Estimates, from a fitted model

ML-estimated lattice constant a [Å]
GaTe14N5 [I-4], 10.02
NaCdN [F-43m], 5.546
NaPNiO4 [R3], 6.62
Fe0.44Mn0.56Al2O4 [Fd-3m], 8.47
Rb2Pb(HO)6 [R-3], 7.20
Ca5In4Sb5 [P4nc], 6.74
NdRu3Si [Pm-3m], 4.538
KTaMoO6 [Fd-3m], 10.37
ZnCN [F-43m], 8.65
Pr2MnGe2 [P4/mbm], 7.60
Cu1.92Mg0.08SnO4 [I4/mmm], 6.177
BaGaSnH [P3m1], 4.537
VAg2 [P63/mmc], 3.536